Output of a DFT surrogate (not first-principles results).

- Cs2 Li2 Te4 Zr1 (C222), 300 K: ML-r2SCAN+rVV10 isotopically pure lattice thermal conductivity 0.68 W/(m K)
- MgCd3SiSe4O13 (Pmmm), at 300 K: ML-r²SCAN isotopically pure lattice thermal conductivity 1.71 W/(m K)